Formula	Space group	System	Functional	Remark	Result
CrSeO<sub>4</sub>	C2/c, no. 15	(110) facet, from the bulk band edges	ML-hybrid DFT (HSE06)	-	VBM depth below vacuum 7.05 eV
Ra<sub>3</sub>Ge<sub>4</sub>Sb<sub>6</sub>	P2<sub>1</sub>/m, no. 11	-	ML-DFT (r2SCAN)	-	modulus of rigidity 18.4 GPa
Sr<sub>3</sub>Ti<sub>2</sub>LaO<sub>9</sub>	F222, no. 22	-	ML-r2SCAN+U	-	estimated electronic band gap 0.00 eV
amorphous Ga49La38Si13 oxide	-	-	ML-DFT (r2SCAN)	a learned potential made the glass	formation energy -2.95 eV atom⁻¹